Within ML-HSE06, PbSe2 in I4cm, tetragonal is found to have a clamped-ion dielectric permittivity ε(∞) of 10.9.
Na2Si2O5 in Pbcn was studied in ML-HSE06, where its clamped-ion dielectric permittivity ε(∞) equals 2.22.
Within ML-HSE06, SrCuAuSF3 in R-3, rhombohedral is found to have a clamped-ion dielectric permittivity ε(∞) of 4.91.
Zr3O2N2I2 in Pna21 was studied in ML-r2SCAN, where its clamped-ion dielectric permittivity ε(∞) equals 5.79.